Estimates for ideal, clean interfaces

[surrogate r²SCAN+rVV10] CoSi(111)/FePd(101): W_sep = 3.42 J/m2
[surrogate r²SCAN+rVV10] CuAu(101)/ZrO2(110) (polar orthorhombic hafnia type) (remark: this method failed a lab check: a work of adhesion's change between two substrates): W_sep = 1.21 J/m2
[surrogate r²SCAN+rVV10] La(111)/N-ended TaN(0001) (tungsten carbide type) (remark: this method has passed no lab check, and failed one on pairs that react): W_sep = 5.23 J/m2
[surrogate r²SCAN+rVV10] NiGe(001)/CaBr2(010) (remark: this method failed a lab check: work of separation): W_sep = 0.33 J/m2
[surrogate r²SCAN+rVV10] Cu2ZnSiTe4(110)/InAs(110): W_sep = 0.67 J/m2
[surrogate r²SCAN+rVV10] Fe3O4(110)/MnSb(10-10): W_sep = 1.55 J/m2
[surrogate r²SCAN+rVV10] Pt(111)/B-ended aluminium diboride-type TaB2(0001) (remark: this method has passed no lab check, and failed one on pairs that react): W_sep = 3.69 J/m2
[surrogate r²SCAN+rVV10] Sr(111)/TaN-ended ε-Fe2N-type Ta2N(11−21) (remark: this method has passed no lab check, and failed one on pairs that react): W_sep = 1.75 J/m2